Estimates only: a machine-learned model predicted what each named method would give, and no value below is a calculation or measurement. Some random noise has been added.

For the energy of segregation (dopant at the optimal interface site minus dopant in the semiconductor) for a single manganese interstitial at the plane of contact between TaB2 and SiGe(110) (remark: an idealized interface), the ML-estimated r²SCAN value is -2.1 eV.
Applied to the P_Si substitutional defect in the interfacial region of Pd5In3 (relaxed from COD 1539292)/Si(111) (remark: an idealized interface), ML-estimated r²SCAN gives the segregation energy as -0.9 eV.
We report the ML-estimated r²SCAN dopant segregation energy (best interface site relative to the semiconductor interior, negative if the interface is preferred) for one gold atom in an interstitial position at the interface that Si(110) forms with La2Ni3 (remark: an idealized interface) as about -3.3 eV.
For the sulfur-on-Si substitution at the interface of SiGe(100) with an overlayer of Ti0.6Zn0.4O1.6 (remark: an idealized interface; a learned potential made the glass), the segregation energy (best interface site versus semiconductor bulk, negative values favour pile-up) at the ML-estimated r²SCAN level of theory is -1.12 eV.
For a single fluorine interstitial at the Ti/Si(110) interface (remark: an idealized interface), ML-estimated r²SCAN gives the minimum segregation energy (interface minus semiconductor interior, at the most favourable site) as -1.6 eV.
